# ML estimates for real and hypothetical materials (not first-principles results)

crystal	space group	case	method	result
Cl6RbTa	R-3, #148	-	ML-r2SCAN+rVV10	formation energy -1.90 eV/atom
W	Fm-3m	dilute Mo solute	ML-r²SCAN	heat of solution from its element -0.11 eV